These calculated values have been blurred a little, so none is exact

We ran approximate HSE06 on B on Si's site next to a vacancy of O in α-quartz SiO2 and found that its binding energy with pair and constituents neutral is 3.58 eV.
When a nearest-neighbor pair of lanthanum at a hafnium site and an aluminum atom occupying a hafnium site in polar orthorhombic HfO2 is calculated with approximate HSE06, the binding energy (positive if they attract) (Fermi level at mid-gap) is 0.25 eV.
When a complex of Na at a site normally held by Zn and a single S atom replacing O at nearest-neighbour separation in wurtzite ZnO is calculated with approximate HSE06 (remark: a level of Na_Zn may be missing; the host may rearrange around S_O(+2)), the reaction energy gain for Na_Zn(-1) + S_O(+2) → Na_Zn–S_O(+1) is 1.44 eV.
When C replacing an Al atom next to N replacing an O atom in sapphire (Al2O3) is calculated with approximate HSE06 (remark: C_Al–N_O(-6) can rearrange into a lower defect; C_Al–N_O(-6) has rearranged away from the named sites; some electrons of C_Al–N_O(-6) may be the host's own; C_Al–N_O(-6) may not be converged; the host may rearrange around C_Al–N_O(-6); the host may rearrange around C_Al(-3)), the association energy for C_Al(-3) + N_O(-1) + 2 e⁻ → C_Al–N_O(-6) is 0.65 eV.
When La occupying one Ca site adjacent to Na on the Ca sublattice in fluorite CaF2 is calculated with approximate HSE06, the neutral-state association energy is 7.81 eV.
When Mg on Ga's site next to Mg on Ga's site in zinc-blende GaAs in F-43m is calculated with approximate HSE06, the binding energy (positive if they attract) (Mg_Ga(-1) + Mg_Ga(-1) → Mg_Ga–Mg_Ga(-2)) is -0.08 eV.
We ran approximate HSE06 on a complex of Ge replacing an Al atom and a Zn_Al substitution in wurtzite AlN in P63mc and found that its fixed-charge binding energy for Ge_Al(+1) + Zn_Al(0) → Ge_Al–Zn_Al(+1) is 0.15 eV.
When Si on La's site next to Zr on La's site in A-type La2O3 is calculated with approximate HSE06, the binding energy of the complex formed via Si_La(+1) + Zr_La(+1) → Si_La–Zr_La(+2) is -0.15 eV.
We ran approximate HSE06 on Y substituting for Hf immediately neighbouring C occupying one O site in HfZrO4 in Pc (an ordered alloy) and found that its neutral complex dissociation energy is 2.83 eV.
We ran approximate HSE06 on the La_Hf substitutional defect with the O monovacancy as its nearest neighbour in HfSiO4 in I41/amd and found that its binding energy evaluated at the valence band's top is 0.76 eV.
When Si substituting for Sb directly beside Te on the Sb sublattice in GaSb-I is calculated with approximate HSE06, the charge-neutral pair binding energy is 0.73 eV.
We ran approximate HSE06 on the H interstitial adjacent to a vacant N site in cubic BN (remark: v_N–H_i can rearrange into a lower defect; v_N can rearrange into a lower defect) and found that its complex binding energy, v_N(+1) + H_i(-1) → v_N–H_i(0) is 4.62 eV.
When P on the Si site paired with substitutional Sb on the Si sublattice in SiGe, ordered as zinc blende (the real alloy is random) is calculated with approximate HSE06 (remark: P_Si(+1) can rearrange into a lower defect), the complex binding energy, P_Si(+1) + Sb_Si(+1) → P_Si–Sb_Si(+2) is -0.41 eV.
We ran approximate HSE06 on the 1NN complex of a single Mg atom replacing Si with the Ge_Si substitutional defect in 4H-SiC and found that its binding energy when E_F lies at the valence band's top is -0.2 eV.
When a complex of one F atom in place of a host O atom and N occupying one O site at nearest-neighbour separation in beta-Ga2O3 is calculated with approximate HSE06, the pair binding energy (F_O(+1) + N_O(0) → F_O–N_O(+1)) is 0.02 eV.
When a vacancy of S next to a vacancy of S in 2H-MoS2 is calculated with approximate HSE06, the binding energy (positive if they attract) (Fermi level at mid-gap) is -0.14 eV.